Surrogate-model predictions

## Ag(001) on HfO2(001) (baddeleyite structure)
ML-estimated r²SCAN+rVV10 results
remark: this method failed a lab check: a work of adhesion's change between two substrates
separation work: 0.83 J/m^2

## HfGe2(001) on a PrMg(110) substrate
ML-estimated r²SCAN+rVV10 results
ideal work of separation (W_sep): 2.24 J/m^2

## Rh(100) on a K2Se(111) substrate
ML-estimated r²SCAN+rVV10 results
remark: this method failed a lab check: work of separation
ideal work of separation (W_sep): 1.04 J/m^2

## HfIr3(110) on a Nb3S4(10-10) substrate
ML-estimated r²SCAN+rVV10 results
ideal work of separation (W_sep): 2.79 J/m^2

## P21/c ZrO2(11-1) on Fm-3m BaSe(100)
ML-estimated r²SCAN+rVV10 results
ideal work of separation (W_sep): 0.57 J/m^2

## Zr5Te4(110) on a Pt(100) substrate
ML-estimated r²SCAN+rVV10 results
ideal work of separation (W_sep): 2.71 J/m^2

## CoSn(20-21) on a Cu3Al(001) substrate
ML-estimated r²SCAN+rVV10 results
ideal work of separation (W_sep): 2.45 J/m^2

## I4/mcm Ni2B(211) on R-3m RbDyO2(10-14)
ML-estimated r²SCAN+rVV10 results
remark: this method failed a lab check: work of separation
ideal work of separation (W_sep): 1.25 J/m^2

## Nb(110) on a CdAs2O6(10-11) substrate
ML-estimated r²SCAN+rVV10 results
remark: this method failed a lab check: work of separation
ideal work of separation (W_sep): 3.8 J/m^2

## TaC(100) on a LiGa(100) substrate
ML-estimated r²SCAN+rVV10 results
ideal work of separation (W_sep): 1.85 J/m^2

## Y5Si3(10-10) on an YN(100) substrate
ML-estimated r²SCAN+rVV10 results
remark: this method failed a lab check: work of separation
ideal work of separation (W_sep): 1.56 J/m^2

## Pnma PtSi(011) on R-3m RbLuO2(0001)
ML-estimated r²SCAN+rVV10 results
remark: this method failed a lab check: work of separation
ideal work of separation (W_sep): 0.65 J/m^2